Estimates, from a fitted model

# ML-estimated volume per atom [Å³]; ML-estimated enthalpy of formation [eV/atom]; ML-estimated highest phonon frequency [wavenumbers]
K0.52Cs1.48PdBr6, 33.3, -1.14, 264
Be5AuF13, 11.88, -3.05, 913
CuSi2Yb, 16.79, -0.51, 399
C10Cl2F2H8IrN2 (P-1), 12.43, -0.23, 3280
Zn3Te2As2O14, 11.59, -1.48, 847
Mg3Cu7, 14.12, -0.10, 298
K3Ga3P4H2O17, 12.14, -2.39, 1798
NdH3VCrO7, 10.85, -2.24, 2258
Ho5Bi3, 28.2, -0.88, 158
TbLi3, 24.1, 0.03, 313
Ru3NaAs3H2O12, 11.84, -1.33, 1470
MgMnFeO4, 10.74, -2.26, 666
BiOBr0.21I0.79, 23.6, -1.03, 470
Zr3CuCd3Cl20, 26.3, -1.69, 356
Cr4O3F9, 11.27, -2.59, 814
NaO9Os2Pb3 (P63/mmc, hexagonal), 13.91, -1.29, 773